Estimates, from a fitted model

For each compound: ML-estimated bulk modulus [gigapascals]; ML-estimated melting point [kelvin]; ML-estimated heat conductivity [W/(m K)]; ML-estimated Young's modulus [gigapascals]; ML-estimated enthalpy of formation [eV/atom]
Ag$_{1.96}$O$_{0.3}$S$_{0.7}$ | 65 1000 0.414 39.5 -0.15
NiO$_5$Pr$_2$Sr | 123 2200 2.38 159 -2.98
Rb3AlH6 (R-3) | 16.8 740 1.52 27.9 -0.30
Si$_4$Ti$_3$ | 146 1900 19.5 254 -0.68
Dy<sub>3</sub>Rh<sub>5</sub>CO<sub>14</sub> | 186 1800 3.65 172 -2.09
O$_4$SeSn | 31.6 990 3.15 47.3 -1.37
TiFe$_{0.6}$Co$_{0.4}$H$_{1.94}$ | 153 1300 11.2 191 -0.38
GdLa$_3$O$_{12}$Pt$_3$ | 167 1900 2.74 166 -2.43
KAgB9As3O19 | 41.6 890 2.59 58 -2.20
FePd$_2$W | 235 1800 25.4 274 -0.08
Mn$_{0.69}$Ni$_{0.31}$O (Fm$\bar{3}$m, cubic) | 154 1900 8.0 169 -1.80
Rh$_8$Ti | 256 2000 67 355 -0.30
Al3GaSb4 | 56 1100 16.1 76 -0.25
Cd$_2$Si$_7$Y$_8$ | 83 1900 10.2 146 -0.81
Tl$_{1.85}$Cd$_{0.15}$Mn$_2$O$_7$ | 201 1400 3.10 171 -1.47
CCoV$_2$ | 225 1900 27.3 282 -0.38